# Estimates from a network trained on simulations for materials that may not exist

Task: estimate the ML-r²SCAN result for RbYO<sub>2</sub> (No. 105) (T = 300 K).
Answer: isotopically pure lattice thermal conductivity 6 W/(m K)

Task: estimate the ML-r²SCAN+rVV10 result for Mg<sub>4</sub>TeSeO<sub>2</sub> (No. 121) (T = 300 K).
Answer: isotopically pure lattice thermal conductivity 10 W/(m K)

Q: What does ML-r²SCAN+U give for LiMn13O7F20 (P1) (at 300 K)?
A: The isotopically pure lattice thermal conductivity is 3.2 W/(m K).

Q: What does ML-r²SCAN+rVV10 give for FrYZnTe<sub>3</sub> (No. 63)?
A: The mean lattice thermal conductivity with one isotope of each element at 300 K by the Boltzmann equation in r2SCAN is 1.1 W/(m K).